Calculated results with some random noise added

## monoclinic HfO2, nearest-neighbor pair of a Zr_Hf substitution and W on the Hf site
approximate HSE06 results
binding energy of the +1 complex: 0.23 eV